Surrogate-model predictions

Q: What does estimated r²SCAN+rVV10 give for an orthorhombic ZrO₂ (110)/cubic Bi₄Si₃O₁₂ (110) stack?
A: The work of separation is 1.52 J/m².

Q: What does estimated r²SCAN+rVV10 give for a cubic Al (111)/hexagonal LaCu₂ (101̄1) stack?
A: The work of separation is 2.23 J/m².

Q: What does estimated r²SCAN+rVV10 give for a cubic VTc (110)/tetragonal Hf₂Ge (211) stack?
A: The work of separation is 4.27 J/m².

Q: What does estimated r²SCAN+rVV10 give for P63/mmc Ru(10-11) on P6422 TaSi2(0001)?
A: The work of separation is 5.7 J/m².